Output of a DFT surrogate for real and hypothetical materials (not first-principles results).

Compound  Symmetry  System  Functional  Remark  Transition level below conduction band (0/-1) [eV]
zinc molybdenum oxide (ZnMo₂O₇)  P2₁  Li-for-Zn substitution  ML-r2SCAN with HSE06 band edges  further charges may be stable  3.54
Hf₂N₂S  P-3m1  Si-for-Hf substitution  ML-r2SCAN with HSE06 band edges  further charges may be stable  0.01
ZnGeO3  R-3  Pt on Zn's site  ML-DD-RSH-CAM  further charges may be stable  0.46
MoN₂ (molybdenum dinitride)  P6₃/mmc  Mo self-interstitial  ML-HSE06  further charges may be stable  0.34